Surrogate-model predictions

Crystal & Space group & Case & Theory & Remark & Result \\
\hline
bulk 2H-MoS2 & - & Hf on the Mo sublattice adjacent to a single Ti atom replacing Mo & estimated HSE06 & shallow levels aren't counted & ε(-2/-3) above the valence band maximum 1.21 eV \\
monoclinic HfO2 & - & nitrogen atom at an interstitial site beside a fluorine interstitial & ML-estimated HSE06 & shallow levels aren't counted & +2/+1 thermodynamic level below the CBM 4.25 eV \\
C & Fd-3m & nearest-neighbor pair of an O atom at an interstitial site and a Be atom occupying a C site & ML-HSE06 & shallow levels aren't counted & +1/0 thermodynamic level (from VBM) 0.79 eV \\
bixbyite In2O3 & - & S_O-Li_i complex & ML-predicted HSE06 & - & binding energy (positive if they attract) (between neutral defects) 0.06 eV \\
zinc-blende CdTe & - & interstitial Cl in the +3 charge state & estimated r2SCAN & - & activation energy for migration 1.26 eV \\
ZrO2 & P21/c & Bi migration by the interstitial mechanism, monoclinic, charge +1 & surrogate r2SCAN & - & diffusion barrier 2.22 eV \\
zinc-blende GaAs & - & Li at a site normally held by Ga and one H atom in an interstitial position side by side & ML-predicted HSE06 & shallow levels aren't counted & 0/-1 thermodynamic level (from VBM) 0.02 eV \\
wurtzite GaN & - & Sc_Ga substitutional defect as a nearest neighbour of a single Ti atom replacing Ga & surrogate HSE06 & - & binding energy for E_F pinned at the valence band's top 0.13 eV \\
HfZrO4 & Pc & one As atom in place of a host Hf atom with the Fe_Zr substitutional defect as its nearest neighbour, an ordered alloy & ML-estimated HSE06 & - & defect-pair binding energy for As_Hf(+1) + Fe_Zr(-2) → As_Hf–Fe_Zr(-1) 0.6 eV \\
β-Si3N4 & - & La on Si's site next to Si on N's site & surrogate HSE06 & - & pair binding energy (La_Si(-1) + Si_N(+1) → La_Si–Si_N(0)) 1.16 eV \\
α-quartz SiO2 & P3221 & interstitial H next to an extra, interstitial Li atom & ML-predicted HSE06 & - & binding energy (positive if they attract) (Fermi level at the conduction band's bottom) -0.13 eV \\
ZnO & P63mc & vacancy-mediated Zr diffusion, wurtzite, on Zn's site, paired with a vacancy of Zn, charge 0 & estimated r2SCAN & - & energy barrier for diffusion (excluding formation) 1.41 eV \\